Estimates, from a fitted model

For each compound: ML-estimated Poisson's ratio; ML-estimated average atomic volume [Å³]; ML-estimated melting temperature [K]; ML-estimated formation enthalpy [eV/atom]; ML-estimated thermal conductivity [W/(cm K)]
Na₀.₀₅K₀.₉₅Te: 0.28 41.6 870 -0.95 0.0069
Si₀.₈₇Pb₀.₁₃: 0.25 21.6 1100 0.09 0.110
La₂Bi₄O₉: 0.27 16.67 1500 -2.10 0.0110
Hf₄ZrC₄N: 0.18 12.54 3700 -1.30 0.330
TbP4: 0.24 20.0 1400 -0.76 0.0418
Mn9Co2Ge7O28: 0.32 11.46 1500 -1.97 0.0381
In₄Bi₃P₃O₁₈: 0.29 13.22 1500 -2.02 0.0212
Na₃BAs₂: 0.29 24.8 850 -0.35 0.0224
MnSe3: 0.26 23.0 980 -0.48 0.0182
Ba₀.₉₂Ni₄Sb₉.₇₄Sn₂.₂₆: 0.27 23.6 1100 -0.31 0.118
CaPr2Ga2O7 (I4/mmm): 0.27 12.43 1900 -3.10 0.0280
MnSi₃SnSe₅: 0.27 24.4 940 -0.51 0.0138
TmO₁₃: 0.28 14.78 420 -0.45 0.0140
Pd₄Sb₉.₅Sn₂.₅: 0.33 24.4 850 -0.32 0.117
Dy₂BaAl₂O₇: 0.25 12.15 2100 -3.66 0.0295
Sr₀.₉₂Ni₄Sb₉.₈Sn₂.₂: 0.27 23.2 1100 -0.29 0.099
LiPb₂: 0.37 25.0 670 -0.22 0.369
Ni₂TaTe₃: 0.28 22.3 1200 -0.37 0.0239
Sr₃GaPO₃: 0.23 19.14 2000 -2.46 0.0247
K₂Cd(NO₃)₄: 0.31 14.11 620 -0.82 0.0118
Mg3Sb1.99S0.01: 0.33 26.2 1300 -0.49 0.0162
Fe₀.₇Co₅.₆₂Al₀.₈W₀.₈₈ (Pm-3m, #221): 0.29 11.59 1600 -0.12 0.184
GdZnGe: 0.22 20.8 1700 -0.71 0.065
V₂Cl: 0.27 16.11 1500 -0.73 0.058